These calculated values have been blurred a little, so none is exact

* bixbyite In2O3 (Ia-3), C on O's site next to C on O's site: approximate HSE06 (remark: C_O–C_O(+8) is lower with its parts further apart; C_O–C_O(+8) may not be converged; the host may rearrange around C_O(+4); a level of C_O–C_O may be missing) energy lowering upon pairing, C_O(+4) + C_O(+4) → C_O–C_O(+8) -4.51 eV
* wurtzite AlN, complex of B at an Al site and Li in place of one Al atom: approximate HSE06 complex binding energy with E_F at the conduction band's bottom -0.13 eV
* 4H-SiC (P63mc), F on C's site next to vanadium (V, which isn't a vacancy) on Si's site: approximate HSE06 binding energy (positive if they attract) (F_C(0) + vanadium_Si(-1) → F_C–vanadium_Si(-1)) 1.88 eV
* cubic CdTe, Ga_Cd substitution paired with a Te vacancy: approximate HSE06 charge-neutral pair binding energy 0.38 eV